Estimated by a model fitted to DFT

ML-r2SCAN+rVV10 predicts that Pt(111) grown on In2Ge2O7(010) (remark: this method failed a lab check: work of separation) has a work of interfacial separation of 1.54 J/m².